Calculated results with some random noise added

With approximate r2SCAN, we obtain for C_i diffusion in strontium titanium trioxide (SrTiO3) [I4/mcm] (tetragonal, 4+ charge state) a migration barrier (in all three dimensions) of 2 eV.